Machine-learning estimates, not calculations

{"formula": "film of hexagonal MoP (10-11) on cubic ThTe (110)", "xc": "ML-predicted r²SCAN+rVV10", "ideal work of separation (W_sep) [J/m2]": 2.65}
{"formula": "film of orthorhombic FeAl6 (111) on hexagonal La (0001)", "xc": "ML-predicted r²SCAN+rVV10", "ideal work of separation (W_sep) [J/m2]": 2.44}
{"formula": "film of cubic TmAu (111) on tetragonal NbPd3 (101)", "xc": "ML-predicted r²SCAN+rVV10", "ideal work of separation (W_sep) [J/m2]": 3.59}
{"formula": "film of cubic TiC (100) on hexagonal MoP (10-10)", "xc": "ML-predicted r²SCAN+rVV10", "ideal work of separation (W_sep) [J/m2]": 1.61}
{"formula": "R-3m MgCN2(01-12) on P21/c HfO2(10-1)", "xc": "ML-predicted r²SCAN+rVV10", "ideal work of separation (W_sep) [J/m2]": 1.53}
{"formula": "P63/mmc YSF(0001) on P3121 BiPO4(0001)", "xc": "ML-predicted r²SCAN+rVV10", "ideal work of separation (W_sep) [J/m2]": 1.25}
{"formula": "film of hexagonal YbSi2 (11-20) on tetragonal CaCrO4 (100)", "xc": "ML-predicted r²SCAN+rVV10", "remark": "this method failed a lab check: work of separation", "ideal work of separation (W_sep) [J/m2]": 1.2}
{"formula": "film of tetragonal MoSi2 (110) on hexagonal Ta5N6 (0001)", "xc": "ML-predicted r²SCAN+rVV10", "ideal work of separation (W_sep) [J/m2]": 2.76}